{"compound": "SrAg2SnSe2S2", "space_group": "C2", "system": "(100) surface", "method": "ML-r²SCAN+rVV10", "surface energy [J/m²]": 0.42}
{"compound": "NbTa4C4", "space_group": "I4/m, tetragonal", "method": "ML-r2SCAN", "plasma frequency [eV]": 4.19}
{"compound": "RhSbS", "space_group": "P213, cubic", "system": "(111) surface, from the bulk band edges", "method": "ML-r2SCAN", "ionization potential [eV]": 5.51}
{"compound": "β-Al0.5In0.25Ga1.25O3/β-AlGaO3 on β-Al1.5In0.25Ga0.25O3(010)", "method": "an ML model of a dielectric-dependent hybrid + SOC", "remark": "this method failed a lab check", "hole barrier from the first layer into the second [eV]": 0.15}